Estimates for ideal, clean interfaces

At the ML-estimated r2SCAN+rVV10 level, Pm-3m MgAu(100) on I4/mcm CoSn2(100) shows a work of separation (WoS) of 1.84 J/m^2.
According to ML-estimated r2SCAN+rVV10, an orthorhombic BeSiN2(010)/rhombohedral MgCN2(01-12) stack has a work of separation (WoS) of 0.92 J/m^2.